## In0.5Ga0.5As/In0.375Al0.625As0.75P0.25 heterostructure grown on InP(001)
ML-HSE06 + spin-orbit coupling results
remark: this method failed a lab check
valence band discontinuity ΔE_v (positive if higher in the first layer): 0.33 eV

## GaAs0.5625P0.4375/In0.3125Al0.6875As0.6875P0.3125 on GaAs(001)
ML-HSE06 + spin-orbit coupling results
remark: this method failed a lab check
valence band discontinuity ΔE_v (positive if higher in the first layer): 0.29 eV

## AlAs/Al0.4375Ga0.5625As heterostructure grown on InP(001)
ML-HSE06 + spin-orbit coupling results
remark: this method failed a lab check
valence band discontinuity ΔE_v (positive if higher in the first layer): -0.33 eV

## In0.875Al0.125As0.875P0.125/AlP heterostructure grown on Cd0.875Mg0.125Se(110)
ML-HSE06 + spin-orbit coupling results
remark: this method failed a lab check
valence band discontinuity ΔE_v (positive if higher in the first layer): 0.40 eV

## In0.125Al0.8125Ga0.0625As0.0625P0.9375/Al0.875Ga0.125As0.8125P0.1875 heterostructure grown on GaAs(001)
ML-HSE06 + spin-orbit coupling results
remark: this method failed a lab check
valence band discontinuity ΔE_v (positive if higher in the first layer): -0.24 eV

## InAs0.625P0.375/In0.75Al0.125Ga0.125As0.875P0.125 heterostructure grown on GaSb(110)
ML-HSE06 + spin-orbit coupling results
remark: this method failed a lab check
valence band discontinuity ΔE_v (positive if higher in the first layer): -0.07 eV

## GaAs0.25Sb0.75/AlSb heterostructure grown on InP(001)
ML-HSE06 + spin-orbit coupling results
remark: this method failed a lab check
valence band discontinuity ΔE_v (positive if higher in the first layer): 0.25 eV

## In0.0625Al0.9375As/Hg0.375Mg0.625S on Zn0.75Cd0.25Se(001)
ML-HSE06 + spin-orbit coupling results
remark: this method failed a lab check
valence band discontinuity ΔE_v (positive if higher in the first layer): 1.18 eV

## In0.875Al0.125As0.875Sb0.125/Al0.6875Ga0.3125As0.1875Sb0.8125 heterostructure grown on In0.75Al0.25As(001)
ML-HSE06 + spin-orbit coupling results
remark: this method failed a lab check
valence band discontinuity ΔE_v (positive if higher in the first layer): -0.17 eV

## MgSe/AlAs heterostructure grown on InP(001)
ML-HSE06 + spin-orbit coupling results
remark: this method failed a lab check
valence band discontinuity ΔE_v (positive if higher in the first layer): -1.58 eV

## In0.5Al0.5As0.3125P0.6875/Al0.5Ga0.5As0.25P0.75 heterostructure grown on GaAs(110)
ML-HSE06 + spin-orbit coupling results
remark: this method failed a lab check
valence band discontinuity ΔE_v (positive if higher in the first layer): 0.04 eV

## GaAs/In0.8125Al0.1875P heterostructure grown on InP(001)
ML-HSE06 + spin-orbit coupling results
remark: this method failed a lab check
valence band discontinuity ΔE_v (positive if higher in the first layer): 0.65 eV

## InAs0.9375Sb0.0625/In0.8125Al0.1875As0.6875Sb0.3125 on GaSb(001)
ML-HSE06 + spin-orbit coupling results
remark: this method failed a lab check
valence band discontinuity ΔE_v (positive if higher in the first layer): -0.14 eV

## Zn0.4375Cd0.5625Se/ZnSe0.25Te0.75 heterostructure grown on Zn0.25Cd0.75Se(001)
ML-HSE06 + spin-orbit coupling results
remark: this method failed a lab check
valence band discontinuity ΔE_v (positive if higher in the first layer): -0.67 eV

## In0.5Ga0.5As/In0.25Al0.75As0.1875Sb0.8125 heterostructure grown on GaAs(001)
ML-HSE06 + spin-orbit coupling results
remark: this method failed a lab check
valence band discontinuity ΔE_v (positive if higher in the first layer): -0.60 eV

## In0.125Ga0.875Sb/InAs0.75P0.25 heterostructure grown on InP(001)
ML-HSE06 + spin-orbit coupling results
remark: this method failed a lab check
valence band discontinuity ΔE_v (positive if higher in the first layer): 0.89 eV

## Al0.0625Ga0.9375P/Al0.125Ga0.875As0.8125Sb0.1875 heterostructure grown on GaP0.875Sb0.125(001)
ML-HSE06 + spin-orbit coupling results
remark: this method failed a lab check
valence band discontinuity ΔE_v (positive if higher in the first layer): -0.84 eV

## GaAs0.25P0.75/Al0.375Ga0.625P heterostructure grown on AlP(001)
ML-HSE06 + spin-orbit coupling results
remark: this method failed a lab check
valence band discontinuity ΔE_v (positive if higher in the first layer): 0.41 eV

## In0.625Al0.375As0.75P0.25/Al0.125Ga0.875As0.0625Sb0.9375 heterostructure grown on GaAs(001)
ML-HSE06 + spin-orbit coupling results
remark: this method failed a lab check
valence band discontinuity ΔE_v (positive if higher in the first layer): -1.15 eV

## In0.875Al0.125As/Al0.875Ga0.125As0.1875Sb0.8125 heterostructure grown on In0.875Al0.125As(001)
ML-HSE06 + spin-orbit coupling results
remark: this method failed a lab check
valence band discontinuity ΔE_v (positive if higher in the first layer): -0.26 eV

## In0.5Ga0.5As/Si0.375Ge0.625 heterostructure grown on Ge(110)
ML-HSE06 + spin-orbit coupling results
remark: this method failed a lab check
valence band discontinuity ΔE_v (positive if higher in the first layer): -0.07 eV

## Si0.53125Ge0.46875/Si0.34375Ge0.5625Sn0.09375 heterostructure grown on Sn(110)
ML-HSE06 + spin-orbit coupling results
remark: this method failed a lab check
valence band discontinuity ΔE_v (positive if higher in the first layer): -0.11 eV

## Si0.09375Ge0.90625/Si0.5625Ge0.4375 heterostructure grown on GaAs(001)
ML-HSE06 + spin-orbit coupling results
remark: this method failed a lab check
valence band discontinuity ΔE_v (positive if higher in the first layer): 0.30 eV

## CdS0.375Se0.5625Te0.0625/InP0.75Sb0.25 heterostructure grown on ZnTe(001)
ML-HSE06 + spin-orbit coupling results
remark: this method failed a lab check
valence band discontinuity ΔE_v (positive if higher in the first layer): -0.84 eV